Estimated by a model fitted to DFT

Mg on Ga's site next to Mn on Ga's site in beta-Ga2O3 (C2/m) was studied in ML-predicted HSE06 hybrid DFT, where its association energy for Fermi level at the conduction band minimum (positive means attraction) equals -0.47 eV.
The Al–vacancy complex (AlHf–VHf) in monoclinic hafnium dioxide (No. 14) was studied in estimated HSE06 hybrid DFT (remark: shallow levels aren't counted), where its (-3/-5) charge transition level above the VBM equals 2.46 eV.
Ca migration by the vacancy mechanism in SiC (P63mc) (4H, on C's site, paired with a vacancy of C, charge -4) was studied in ML-r2SCAN meta-GGA, where its migration barrier equals 4.39 eV.
Within ML-predicted HSE06 hybrid DFT, interstitial Ti (Ti_i) diffusion in zinc blende ZnS (No. 216) (charge state +2) is found to have a migration barrier of 1.3 eV.
Vacancy-mediated Cu diffusion on the La sublattice in hexagonal lanthanum(III) oxide (No. 164) (charge state -5) was studied in ML-r2SCAN meta-GGA, where its migration barrier equals 1.34 eV.
Interstitial Co (Co_i) diffusion in monoclinic zirconium oxide (No. 14) (charge state 0) was studied in ML-r2SCAN meta-GGA, where its migration barrier equals 2.04 eV.
The Si–Na complex (Si_O–Na_i) in theta-aluminium oxide was studied in estimated HSE06 hybrid DFT (remark: shallow levels aren't counted), where its (+3/+1) charge transition level above the VBM equals 2.04 eV.
Interstitial Hf (Hf_i) diffusion in zinc blende gallium(III) arsenide (No. 216) (charge state +2) was studied in surrogate r2SCAN meta-GGA, where its migration barrier equals 1.62 eV.
Within surrogate HSE06 hybrid DFT, Te on Se's site next to interstitial Mn in 2H-WSe2 (P63/mmc) is found to have an association energy for Fermi level at the valence band maximum (positive means attraction) of -0.11 eV.
Within estimated HSE06 hybrid DFT, the Na–O complex (Na_i–O_i) in quartz (silicon dioxide) (No. 154) is found to have an association energy for neutral pair from neutral constituents (positive means attraction) of 4.86 eV.
Within ML-estimated HSE06 hybrid DFT, Al on In's site next to S on O's site in InGaZnO4 (P2/m) (an ordered alloy) (remark: shallow levels aren't counted) is found to have a (+4/+2) charge transition level below the CBM of 2.24 eV.
Within surrogate r2SCAN meta-GGA, vacancy-mediated C diffusion on the Te sublattice in zinc blende cadmium telluride (No. 216) (charge state +2) is found to have a migration barrier of 1.39 eV.
The Ag–La complex (AgIn–LaIn) in bixbyite indium sesquioxide (No. 206) was studied in ML-estimated HSE06 hybrid DFT (remark: shallow levels aren't counted), where its (-1/-2) charge transition level above the VBM equals 1.54 eV.
Within estimated HSE06 hybrid DFT, the Ag–Ba complex (AgGa–BaGa) in zinc blende gallium(III) phosphide is found to have an association energy for neutral pair from neutral constituents (positive means attraction) of 0.67 eV.
Within surrogate HSE06 hybrid DFT, the P–vacancy complex (PO–VBe) in α-beryllia (remark: shallow levels aren't counted) is found to have a (+5/+4) charge transition level above the VBM of 0.13 eV.
Within ML-estimated HSE06 hybrid DFT, the C–vacancy complex (CAl–VAl) in wurtzite aluminum nitride (remark: shallow levels aren't counted) is found to have a (-1/-2) charge transition level below the CBM of 3.17 eV.
Vanadium migration by the interstitial mechanism in Ge (Fd-3m) (diamond-cubic, charge 0) was studied in estimated r2SCAN meta-GGA, where its migration barrier equals 0.96 eV.
Within ML-estimated HSE06 hybrid DFT, the N–Re complex (NO–ReTi) in rutile titania (remark: shallow levels aren't counted) is found to have a (0/-1) charge transition level below the CBM of 0.39 eV.
Within ML-HSE06 hybrid DFT, the Hf–N complex (Hf_Ga–N_i) in wurtzite gallium(III) nitride (remark: shallow levels aren't counted) is found to have a (+2/+1) charge transition level above the VBM of 0.93 eV.
Within ML-predicted HSE06 hybrid DFT, the Li–Co complex (Li_Mg–Co_i) in periclase (magnesia) (remark: shallow levels aren't counted) is found to have a (+1/0) charge transition level above the VBM of 3.59 eV.
Within ML-estimated r2SCAN meta-GGA, interstitial Al (Al_i) diffusion in diamond-cubic silicon (No. 227) (charge state 0) is found to have a migration barrier of 1.36 eV.
Within estimated HSE06 hybrid DFT, F on As's site next to interstitial H in CuAu-I ordered InGaAs2 (P-4m2) (an ordered alloy) is found to have an association energy for F_As[+2] + H_i[+1] ⇌ (F_As–H_i)[+3] (positive means attraction) of 0.11 eV.
In on C's site next to Ti on C's site in C (Fd-3m) was studied in surrogate HSE06 hybrid DFT, where its association energy for In_C[-1] + Ti_C[0] ⇌ (In_C–Ti_C)[-1] (positive means attraction) equals -0.33 eV.
Within ML-estimated HSE06 hybrid DFT, the C–vacancy complex (CZn–VZn) in zincite (zinc(II) oxide) is found to have an association energy for Fermi level in the middle of the gap (positive means attraction) of 2.7 eV.